Rough figures, taken from calculations and perturbed at random

SnO2, O-site Cl with an adjacent O vacancy, q = +1, rutile
functional: approximate r2SCAN
remark: The lowest form has the vacancy as far from the guest as the definition allows, so they may repel, and be kept together only by the definition
diffusion barrier (along [0 0 1]): 3.45 eV

ZrSiO4, interstitially diffusing Ga [+3], zircon-type
functional: approximate r2SCAN
migration energy (along [0 0 1]): 0.54 eV

MoS2 (P63/mmc), Li migration by the interstitial mechanism, bulk 2H, charge +1
functional: approximate HSE06
energy barrier for diffusion (excluding formation) (within the (0 0 1) plane): 0.18 eV

TaN (P-6m2), Ge_Ta + V_Ta complex, WC-type
functional: approximate r2SCAN
migration energy (within the (0 0 1) plane): 2.63 eV

HfSiO4, P(i)(-1), zircon-type
functional: approximate r2SCAN
energy barrier for diffusion (excluding formation) (along [0 0 1]): 1.04 eV

TaC (Fm-3m), vacancy-assisted Mn on Ta sites (with V_Ta), rock-salt
functional: approximate r2SCAN
remark: The lowest form has the vacancy as far from the guest as the definition allows, so they may repel, and be kept together only by the definition
diffusion barrier (in all three dimensions): 4.9 eV

rutile TiO2, Hf_Ti-V_Ti pair, q = -4
functional: approximate HSE06
energy barrier for diffusion (excluding formation) (along [0 0 1]): 2.48 eV

GeO2 (P42/mnm), 0 state of mobile interstitial Ar, rutile
functional: approximate HSE06
migration barrier (along [0 0 1]): 0.18 eV

Si2N2O (Cmc21), interstitial C carrying total charge 0, orthorhombic
functional: approximate r2SCAN
remark: At the highest saddle the closed shell isn't the lowest electronic state
migration enthalpy (in all three dimensions): 3.51 eV

wurtzite AlN, interstitial Cl atoms in the +1 charge state
functional: approximate r2SCAN
migration enthalpy (in all three dimensions): 1.34 eV

rock-salt TiN, Si_Ti + V_Ti complex
functional: approximate r2SCAN
remark: The lowest form has the vacancy as far from the guest as the definition allows, so they may repel, and be kept together only by the definition
hopping barrier for long-range diffusion (in all three dimensions): 4.19 eV

ZrO2, substitutional Nb on the Zr sublattice diffusing with a Zr vacancy [-3], monoclinic
functional: approximate HSE06
migration energy (along [0 0 1]): 3.15 eV

SiGe (F-43m), Mn migration by the interstitial mechanism, ordered zinc-blende, charge 0, unpaired electrons: 3
functional: approximate HSE06
long-range migration barrier (in all three dimensions): 0.92 eV

Al2O3, interstitial Mo atoms in charge state +2, θ-phase, unpaired electrons: 2
functional: approximate r2SCAN
kinetic barrier to long-range diffusion (along [0 1 0]): 1.09 eV

zinc-blende BAs, Mg_int carrying total charge +2
functional: approximate HSE06
diffusion barrier (in all three dimensions): 2.34 eV

cuprite Cu2O, interstitial In carrying total charge +1
functional: approximate r2SCAN
migration enthalpy (in all three dimensions): 0.12 eV

ZnO (P63mc), Sn_int carrying total charge +2, wurtzite
functional: approximate r2SCAN
rate-limiting migration barrier (within the (0 0 1) plane): 1.07 eV

WS2 (P63/mmc), F migration by the interstitial mechanism, bulk 2H, charge -1
functional: approximate r2SCAN
remark: r2SCAN's barrier changed by -0.12 eV from the smaller supercell to the larger, so it may not be converged in the cell's size
kinetic barrier to long-range diffusion (within the (0 0 1) plane): 1.15 eV

CdTe (F-43m), Ge_i in charge state +2, zinc-blende
functional: approximate r2SCAN
migration barrier (in all three dimensions): 0.77 eV

ZnS, H on interstitial sites with charge +1, zinc-blende
functional: approximate r2SCAN
migration enthalpy (in all three dimensions): 0.81 eV

Y2O3, Mg interstitial with charge +2, bixbyite
functional: approximate HSE06
migration barrier (in all three dimensions): 1.49 eV

SiC, B_Si with a neighbouring V_Si carrying total charge -2, 4H, unpaired electrons: 3
functional: approximate HSE06
rate-limiting migration barrier (within the (0 0 1) plane): 3.2 eV

ZnTe (F-43m), interstitial arsenic diffusion, zinc-blende, charge +1
functional: approximate r2SCAN
energy barrier for diffusion (excluding formation) (in all three dimensions): 0.67 eV

fluorite-type NiSi2, Co on Ni moving with a neighbouring V_Ni
functional: approximate r2SCAN
remark: The final single points moved r2SCAN's barrier by +0.30 eV, so it depends on the k-points, or on which electronic state a run finds; In r2SCAN the search met a form with two or more host atoms on other elements' sites, 2.0 eV under the path's top; The r2SCAN search in 96 sites also met a path whose top is at only about 3.0 eV
activation energy for migration (in all three dimensions): 4.18 eV